chalcopyrite CuBS<sub>2</sub>, oxygen incorporated on the sulfur sublattice (O<sub>S</sub>) by ML-HSE06 hybrid DFT (remark: further charges may be stable) → transition level above valence band (0/-1) 2.3 eV
amorphous 76.9SiO<sub>2</sub>·20.5MgO·2.6P<sub>2</sub>O<sub>5</sub> by ML-r2SCAN+rVV10 (remark: a learned potential made the glass) → density 2.4 g/cm³
rhombohedral CaTi<sub>2</sub>C (R-3m, No. 166) by ML-r2SCAN meta-GGA → formation energy -0.4 eV per atom
Zn6SiCl16 (I-43m), (100) surface by ML-r2SCAN meta-GGA → surface energy 0.2 J/m²
a-Ge<sub>71</sub>C<sub>10</sub>H<sub>19</sub> (2.089 g/cc) by ML-r2SCAN+rVV10 (remark: a learned potential made the glass) → formation energy 0.3 eV/atom
LaCrTeO6 (P-31c), (0001) surface, from the bulk band edges by ML-r2SCAN meta-GGA → ionization potential 3.9 eV
monoclinic ordered Hf<sub>2.5</sub>Ti<sub>0.5</sub>N<sub>2</sub> (C2/m, No. 12), (11-2) surface plane by ML-RPBE → adsorption energy of H by RPBE -0.8 eV
trigonal gallium orthoarsenate (P3<sub>1</sub>21, No. 152) by ML-r2SCAN meta-GGA → electronic permittivity 2.9
CuPd(110)/In<sub>2</sub>O<sub>3</sub>(110) (bixbyite type) interface by ML-r2SCAN+rVV10 with HSE06 band edges → electron barrier 0.2 eV
monoclinic Sc<sub>5</sub>GeS<sub>5</sub> (C2/m, No. 12), (010) surface plane by ML-r2SCAN meta-GGA → surface energy 0.6 J/m²
orthorhombic K<sub>6</sub>TeCl<sub>4</sub> (Cmcm, No. 63), (021) surface plane by ML-r2SCAN+rVV10 → surface energy 0.3 J/m²
hexagonal La<sub>3</sub>AgSiS<sub>7</sub> (P6<sub>3</sub>, No. 173), silver diffusion via vacancies, ion charge: 1, path: the easiest by ML-HSE06 on a learned potential's paths → migration barrier 0.6 eV
monoclinic Cs<sub>2</sub>CoNp<sub>3</sub>O<sub>12</sub> (C2/m, No. 12) by ML-r2SCAN meta-GGA → predicted band gap 0.4 eV
hexagonal HfTeO<sub>5</sub> (P-62c, No. 190), temperature: 300 K by ML-r2SCAN meta-GGA → isotopically pure lattice thermal conductivity 9 W/(m K)
orthorhombic Y<sub>7</sub>Mg<sub>4</sub>ScRu<sub>4</sub> (Pnma, No. 62), (001) surface plane by ML-r2SCAN meta-GGA → work function 3.1 eV
monoclinic AgInSi<sub>2</sub>O<sub>6</sub> (C2/c, No. 15), (11-1) surface plane by ML-r2SCAN+rVV10 → ionization potential 6.4 eV